Machine-learned estimates follow: all values approximate what the named method would give, and none is a calculation or measurement. Some random noise has been added.

ML-estimated DFT-r2SCAN relaxed film-substrate work of separation for In(101) on Hf-terminated aluminium diboride-type HfB2(0001) with 0.38 ML of C between them (remark: not checked against measurements): 2.37 J m⁻².
Evaluating the work of separation (relaxed separated slabs minus the joined interface, per unit area, with the impurity on its preferred side) for an overlayer of Tl(0001) on lithium niobate-type LiTaO3(10-10) with 1.3e15 atoms/cm² of B at the buried interface (remark: this method failed a lab check: a work of adhesion's change between two substrates) with ML-estimated r2SCAN+rVV10 gives 0.74 J m⁻².
With ML-estimated r2SCAN+rVV10, the work of separation (relaxed separated slabs minus the joined interface, per unit area, with the impurity on its preferred side) for the Cd(0001)/litharge-type SnO(001) interface after the addition of 6.1e14 H atoms per square centimetre (remark: this method failed a lab check: a work of adhesion's change between two substrates) is 0.5 J m⁻².
We report the ML-estimated r2SCAN+rVV10 interfacial work of separation (both surfaces relaxed, impurity retained by the one that binds it more strongly) for a layer of Bi(0001) on a substrate of rock salt-type VC(001) with S impurities at 9.7e14 cm⁻² sandwiched between them (remark: this method has passed no lab check, and failed one on pairs that react) as 0.4 J m⁻².
Turning to Sc-terminated aluminium diboride-type ScB2(0001) coated with Cu(111), with F at an areal density of 9.1 nm^-2 at the boundary (remark: not checked against measurements), the ML-estimated DFT-r2SCAN relaxed separation energy per unit area amounts to 0.2 J m⁻².
ML-estimated DFT-r2SCAN puts the relaxed separation work (lower of the values for leaving the impurity on the film or on the substrate) for C-terminated ζ-Fe2N-type W2C(110) covered first with O at a dose of 2.5e14 cm^-2 and then with In(101) (remark: not checked against measurements) at 1.16 J m⁻².
In the case of a layer of Au(111) on a substrate of pseudobrookite-type Ta3N5(011) with C at a coverage of 2/3 ML sandwiched between them (remark: this method failed its lab check), the work of adhesion (energy per area to part the interface into relaxed surfaces, leaving the impurity where the energy is lower) from ML-estimated r2SCAN+rVV10 is 0.93 J m⁻².
According to ML-estimated r2SCAN+rVV10, the work of separation (relaxed separated slabs minus the joined interface, per unit area, with the impurity on its preferred side) for an interface holding Cr at an areal density of 13.0 nm^-2 between W(110) and molybdenum disilicide-type MoSi2(101) (remark: this method has passed no lab check, and failed one on pairs that react) equals about 4.9 J m⁻².
Density functional theory with ML-estimated DFT-r2SCAN puts the relaxed interfacial work of separation for Pt(111) on pseudobrookite-type Ta3N5(110) with 9.8e14 atoms/cm² of N between them (remark: not checked against measurements) at 0.5 J m⁻².
Result for the Sb(0001)/B-terminated aluminium diboride-type ScB2(11-21) boundary decorated with F at a coverage of 2.00 ML (remark: not checked against measurements), ML-estimated DFT-r2SCAN level, film-substrate work of separation (including relaxation, with the impurity remaining on the surface where it is more stable): 0.13 J m⁻².
The table lists the ML-estimated r2SCAN+rVV10 relaxed work of separation (impurity left on the energetically preferred surface) for Ta(110) deposited over O at an areal density of 12.4 nm^-2 on rock salt-type TiN(110) (remark: this method has passed no lab check, and failed one on pairs that react) as 2.5 J m⁻².
With exchange and correlation described by ML-estimated r2SCAN+rVV10, the relaxed separation work (lower of the values for leaving the impurity on the film or on the substrate) for an interface holding Cl at an areal density of 9.0 nm^-2 between Nb(110) and rock salt-type TiN(001) (remark: this method has passed no lab check, and failed one on pairs that react) is 0.8 J m⁻².
